Estimated by a model fitted to DFT

[ML-predicted r2SCAN+rVV10] hexagonal Co(0001)/ε-GaSe(0001) interface (remark: this method failed a lab check: work of separation): ideal work of separation = 0.69 J m-2